Estimated by a model fitted to DFT

According to ML-predicted HSE06, the Mg_Si substitutional defect adjacent to Si occupying one C site in 4H-SiC has a binding energy in the neutral charge state of 1.42 eV.